Machine-learning estimates, not calculations

quartz-type GeO2, H_i-H_i pair
functional: ML-estimated HSE06
binding energy when E_F lies at the host's own trapped hole's level: -0.67 eV

HfZrO4 in Pc, Al replacing a Hf atom next to a Hf vacancy, an ordered alloy
functional: ML-estimated HSE06
binding energy associated with Al_Hf(-1) + v_Hf(-2) → Al_Hf–v_Hf(-3): 0.65 eV

zinc-blende GaSb in F-43m, extra K atom between lattice sites with a single Zn atom replacing Ga as its nearest neighbour
functional: estimated HSE06
charge-conserving binding energy for Zn_Ga(-1) + K_i(+1) → Zn_Ga–K_i(0): 0.33 eV

α-Al2O3, Lu_Al-N_O pair
functional: surrogate HSE06
pair binding energy (Lu_Al(+1) + N_O(+3) → Lu_Al–N_O(+4)): 0.7 eV

3C-SiC in F-43m, Al_C-Ti_C complex
functional: ML-estimated HSE06
reaction energy gain for Al_C(-1) + Ti_C(0) → Al_C–Ti_C(-1): 0.12 eV

wurtzite ZnO, carbon substituting for zinc paired with an extra, interstitial copper atom
functional: surrogate HSE06
binding energy, neutral complex from neutral partners: 1.42 eV

bixbyite In2O3 in Ia-3, C_O substitution next to a Li_i interstitial
functional: surrogate HSE06
binding energy (attraction positive) for C_O(+6) + Li_i(+1) → C_O–Li_i(+7): -1.68 eV

wurtzite AlN in P63mc, nearest-neighbor pair of a cobalt interstitial and barium in place of one aluminum atom
functional: ML-predicted HSE06
charge-conserving binding energy for Ba_Al(-1) + Co_i(+1) → Ba_Al–Co_i(0): 0.97 eV

β-Si3N4 in P63/m, substitutional Zr on the Si sublattice beside a B atom occupying a Si site
functional: surrogate HSE06
remark: shallow levels aren't counted
location of ε(0/-1) above the valence band edge: 0.91 eV

h-BN, complex of the As-on-B substitution and substitutional Ta on the B site at nearest-neighbour separation
functional: ML-HSE06
association energy for As_B(0) + Ta_B(+1) → As_B–Ta_B(+1): 1.04 eV

wurtzite GaN, 1NN complex of the W-on-Ga substitution with Y substituting for Ga
functional: ML-predicted HSE06
remark: shallow levels aren't counted
energy of the +3/+2 transition below the conduction band bottom: 1.98 eV

alpha-quartz silicon dioxide, oxygen-site vacancy next to vanadium at an interstitial site
functional: surrogate HSE06
pair binding energy (energy released on pairing) for (V_O-vanadiumᵢ) (q = +2) formed from V_O (q = 0) + vanadiumᵢ (q = +2): 0.79 eV